Machine-learning estimates, not calculations

NaCl-type HoS(100) on top of orthorhombic Sr3P4(100) by surrogate r2SCAN+rVV10 (remark: this method failed a lab check: work of separation) -> work per unit area to separate the interface into two free surfaces 0.92 J m⁻²
Im-3m Li(110) on P-3m1 BaMg2As2(0001) by surrogate r2SCAN+rVV10 (remark: this method failed a lab check: work of separation) -> work per unit area to separate the interface into two free surfaces 0.96 J m⁻²